crystal & space group & system & functional & defect formation energy [eV] \\
\hline
tetragonal Ba$_2$O$_3$ & No. 109 & neutral vacancy on the barium sublattice, μ_Ba at the Ba-rich limit & ML-r2SCAN+rVV10 & 6.54 \\
Ca2MgAs2P2Se10 & P1 & neutral As vacancy, As-rich & ML-r2SCAN+rVV10 & 1.63 \\